About these data: all values are estimated by a machine-learned model of the named method and are neither calculated nor measured. Some random noise has been added.

Turning to a complex of P substituting for Cu and S at a site normally held by O at nearest-neighbour separation in cuprite Cu2O (remark: all defects neutral), the ML-HSE06 binding energy amounts to 0.8 eV.
The ML-HSE06 value of the pair dissociation energy (energy needed to split the neutral pair into isolated neutral defects) for Cr on the Ga sublattice and the Co_i defect side by side in GaAs (F-43m) is 1.2 eV.
This section concerns rhombohedral LaAlO3 with one W atom in an interstitial position sitting right next to an interstitial Li atom, whose neutral complex binding energy in ML-HSE06 is 1.0 eV.
Property: defect-defect binding energy; system: a pair of adjacent defects in bulk 2H-WS2 comprising a single Sb atom replacing S and the La_W substitutional defect (remark: all defects neutral); ML-HSE06 value: 0.1 eV.
Estimated pair binding energy for the Li interstitial and the Na_Cu substitutional defect on neighbouring sites in cuprite Cu2O (remark: all defects neutral) (ML-HSE06): 1.3 eV.
For one Li atom in an interstitial position with Nb substituting for Ce as its nearest neighbour in CeO2, we find the ML-HSE06 pair binding energy (neutral charge states, negative if unbound) to be 1.23 eV.
When the nearest-neighbour configuration of Fe at an interstitial site and an extra Pt atom between lattice sites in CeO2 is treated with ML-HSE06, the defect-pair binding energy (all species neutral, positive for attraction) is 1.14 eV.
For the pairwise binding energy of the B_i defect and an interstitial Cr atom in adjacent positions in the Ga2O3 (C2/m) lattice (remark: all defects neutral), ML-HSE06 yields about 0.4 eV.
Modelling a single Zr interstitial directly beside a single Ni interstitial in orthorhombic Si2N2O with ML-HSE06, one finds that the pair binding energy (neutral charge states, negative if unbound) is about 1.65 eV.
Density functional theory with ML-HSE06 puts the pair stabilization energy (energy saved by combining two neutral defects into a neutral complex) for a single Cd atom replacing Mg and a single Bi atom replacing O on neighbouring sites in rock-salt MgO at 0.4 eV.
ML-HSE06 puts the defect-defect binding energy for the 1NN complex of Zn at an interstitial site with the F_i defect in zinc-blende GaAs (remark: all defects neutral) at 1.21 eV.
Here the binding energy for zinc-blende ZnTe containing substitutional F on the Te site and the In-on-Zn substitution as nearest neighbours (remark: all defects neutral) is given by ML-HSE06 as 1.2 eV.
Evaluating the pair dissociation energy (energy needed to split the neutral pair into isolated neutral defects) for zinc-blende ZnSe with substitutional H on the Se site sitting right next to the Sc_i defect with ML-HSE06 gives 1.7 eV.
The ML-HSE06 prediction for the neutral binding energy (referenced to the two isolated neutral defects, positive if pairing is favoured) of the product of an extra S atom between lattice sites falling into the In vacancy in In2O3 (Ia-3) is about 6.84 eV.
With exchange and correlation described by ML-HSE06, the pair stabilization energy (energy saved by combining two neutral defects into a neutral complex) for the 1NN complex of Fe substituting for W with As on the W sublattice in WSe2 (P63/mmc) is 0.33 eV.
What does ML-HSE06 give for the pair binding energy (energy of the isolated neutral defects minus that of the neutral pair) of a single Cd atom replacing W next to the O-on-Se substitution in bulk 2H-WSe2? 0.7 eV.
